Estimates for ideal, clean interfaces

| Compound | Functional | Remark | W_sep [J/m²] |
|---|---|---|---|
| I4/mmm Gd2BiO2(101) on Pnnm InS(010) | surrogate r²SCAN+rVV10 | this method failed a lab check: work of separation | 1.46 |
| hexagonal Be(10-11)/hexagonal Ti2GaN(10-10) interface | surrogate r²SCAN+rVV10 | - | 1.9 |